According to ML-HSE06+D3, HgIn$_{21}$Al$_{7}$P$_{30}$ in #164 has a predicted band gap including spin-orbit coupling of 1.13 eV.

At the ML-r2SCAN level, Li$_{6}$K$_{4}$As$_{3}$P$_{3}$O$_{20}$ in #2 shows a θ$_{D}$ of 413 K.

At the ML-PBEsol level, CuNbY in #129 shows a saturation magnetization of 0.047 T.

At the ML-r2SCAN level, ZnAg$_{2}$Sm$_{2}$ in #71 shows a solar absorptance α$_{s}$ (opaque) of 34.8 %.

According to ML-r2SCAN, Cu$_{2}$MnSc$_{3}$ in #123 has an imaginary dielectric function ε$_{2}$ (interband only) at 0.75 eV of 31.5.

According to ML-r²SCAN+rVV10 shifted to the HSE06 gap, TiPoF$_{9}$ in #87 has an ideal solar cell efficiency for a 0.5 μm thick absorber with direct absorption only of 3.8 %.

At the ML-r2SCAN level, Sc2CuY in Fm-3m shows an elastic constant C$_{12}$ of 44 GPa.

At the ML-r²SCAN+U level, SrCa3Cr2Cu6O16 in P-1 shows a transverse contraction ratio of 0.302.